crystal  space group  case  method  remark  trap level E$_t$ − E$_v$ (0/-) [eV]
orthorhombic SiAs$_2$  Pbam  carbon-on-arsenic substitution (C$_{As}$)  ML-HSE06 hybrid DFT  further charges may be stable  0.35
Ra2MgAs2  Ibam  Co on As's site  ML-r2SCAN+rVV10 with HSE06 band edges  further charges may be stable  0.89
monoclinic BaMnSbSSe$_2$  P2$_1$/m  silicon-on-antimony substitution (Si$_{Sb}$)  ML-r2SCAN with HSE06 band edges  further charges may be stable  0.55
GeSe2O6  P2_1/c, #14  Tb substituting for Ge  ML-r2SCAN with HSE06 band edges  further charges may be stable; 4f levels left out  1.46
cubic In$_3$AlAs$_4$  P$\bar{4}$3m  zinc-on-aluminum substitution (Zn$_{Al}$)  ML-r2SCAN+rVV10 with HSE06 band edges  further charges may be stable  0.03
Sc4VSb3O16  P213  interstitial Sb  ML-DD-RSH-CAM  further charges may be stable  5.05
ZnGa3ON3  P1  Mg on Ga's site  ML-r2SCAN with HSE06 band edges  further charges may be stable  0.47
hexagonal WMoSe$_4$  P$\bar{6}$m2  niobium-on-tungsten substitution (Nb$_{W}$)  ML-r2SCAN+rVV10 with HSE06 band edges  further charges may be stable  0.09
Li2GeO3  Cmcm  V on Ge's site  ML-DD-RSH-CAM  further charges may be stable  5.53
monoclinic CaSc$_2$Ge$_2$O$_8$  P2$_1$/c  lithium-on-calcium substitution (Li$_{Ca}$)  ML-r2SCAN with HSE06 band edges  further charges may be stable  1.44
triclinic Bi$_8$Ge$_7$TcTe$_{20}$  P1  arsenic-on-tellurium substitution (As$_{Te}$)  ML-HSE06 hybrid DFT  further charges may be stable  0.00
monoclinic GaB$_2$N$_3$  Cm  nitrogen interstitial (N$_{i}$)  ML-r2SCAN with HSE06 band edges  further charges may be stable  2.42
SrGePtO5  P42/mnm  Ca on Sr's site  ML-r2SCAN+rVV10 with HSE06 band edges  further charges may be stable  2.23
cubic Na$_6$SrCl$_8$  Fm$\bar{3}$m  antisite sodium on the strontium sublattice (Na$_{Sr}$)  ML-HSE06 hybrid DFT  further charges may be stable  0.98
trigonal GaAsO$_4$  P3$_1$21  chromium-on-gallium substitution (Cr$_{Ga}$)  ML-HSE06 hybrid DFT  further charges may be stable  5.02
Cu2ZnSnS4  I-4  Li on Zn's site  ML-r2SCAN with HSE06 band edges  further charges may be stable  0.04